Machine-learning estimates, not calculations

The Al vacancy with Fe on the Al sublattice as its nearest neighbour in α-Al2O3 (space group R-3c) was studied in ML-estimated HSE06 (remark: shallow levels aren't counted), where its +3/+2 charge-state transition energy above the VBM equals 0.09 eV.

Within ML-estimated HSE06, one Cu atom in an interstitial position with the N-on-C substitution as its nearest neighbour in C (space group Fd-3m) is found to have a stabilization energy of the pair in N_C(+1) + Cu_i(+1) → N_C–Cu_i(+2) of -1.05 eV.

A Ga atom occupying an O site next to P substituting for Ti in anatase TiO2 (space group I41/amd) was studied in ML-estimated HSE06, where its binding energy associated with Ga_O(-1) + P_Ti(+1) → Ga_O–P_Ti(0) equals 1.19 eV.

Within surrogate HSE06, interstitial N directly beside a single Zn atom replacing Al in wurtzite AlN (space group P63mc) (remark: shallow levels aren't counted) is found to have a 0/-1 level relative to the VBM of 2.98 eV.

Gallium substituting for hafnium paired with lanthanum on the hafnium site in HfZrO4 (space group Pc) (an ordered alloy) was studied in estimated HSE06, where its equilibrium binding energy at the host's own trapped hole's level equals 1.01 eV.

Within estimated HSE06, Ti on Si's site next to interstitial Ni in hafnon (HfSiO4) (remark: shallow levels aren't counted) is found to have a ε(+1/0) measured down from the conduction band edge of 3.81 eV.

A Na atom at an interstitial site next to an extra, interstitial Na atom in h-BN (space group P63/mmc) was studied in surrogate HSE06, where its neutral-state association energy equals 2.19 eV.

Within surrogate HSE06, a nearest-neighbor pair of an extra, interstitial O atom and Cd in place of one Ga atom in wurtzite GaN (remark: shallow levels aren't counted) is found to have a transition level above valence band (+1/0) of 0.36 eV.

Within ML-HSE06, the +6 state of W(i) in In2O3 (space group Ia-3) (bixbyite) is found to have a rate-limiting migration barrier of 1.74 eV.

Within surrogate HSE06, the Ni_i defect and a single Ba atom replacing Zr side by side in monoclinic ZrO2 (remark: shallow levels aren't counted) is found to have a transition level above valence band (+3/+2) of 0.74 eV.

Within surrogate HSE06, the In-on-C substitution immediately neighbouring an interstitial N atom in 4H-SiC is found to have a charge-conserving binding energy for In_C(0) + N_i(0) → In_C–N_i(0) of 1.02 eV.

A nearest-neighbor pair of Ca on the Hf site and B in place of one Hf atom in monoclinic HfO2 was studied in estimated HSE06, where its association energy for B_Hf(0) + Ca_Hf(0) → B_Hf–Ca_Hf(0) equals 1.54 eV.